Every entry in this file is a machine-learned estimate of what the listed functional would return, not a calculated or measured result. Some random noise has been added.

System: a film of W(110) on rock salt-type TiN(110) with N at 13.2 atoms per nm² at the interface (remark: not checked against measurements); functional: ML-predicted r2SCAN; interfacial work of separation: 2.0 J/m2.
Our ML-predicted r2SCAN estimate of the film-substrate work of separation (including relaxation, with the impurity remaining on the surface where it is more stable) for the interface between Bi(0001) and B-ended aluminium diboride-type HfB2(0001) containing 2.7e14 atoms/cm² of F (remark: not checked against measurements) is about 0.48 J/m2.
Q: What is the ML-predicted r2SCAN work of separation after relaxation for an interface holding C at 0.44 monolayer coverage between Pt(001) and PtCoO2(01-12) (delafossite structure) (remark: not checked against measurements)? A: 1.50 J/m².
Based on ML-predicted r2SCAN, the film-substrate work of separation (including relaxation, with the impurity remaining on the surface where it is more stable) for the Ru(0001)/tungsten carbide-type TaN(10-10) boundary decorated with 8.3e14 Al atoms per square centimetre (remark: not checked against measurements) is estimated at 2.1 J/m2.
